Estimated by a model fitted to DFT

Formula, Symmetry, System, Functional, Migration barrier [eV]
SiC (silicon carbide), "F-43m, #216", "interstitial phosphorus diffusion, 3C, singly positive", ML-HSE06, 1.88